Neural-network predictions for known or invented materials (not first-principles results).

Calculations on Hf3SnO8 [Pmmm] with ML-r2SCANh (remark: without LO-TO splitting) yield a maximum zone-center phonon frequency (no LO-TO splitting) of 783 cm-1.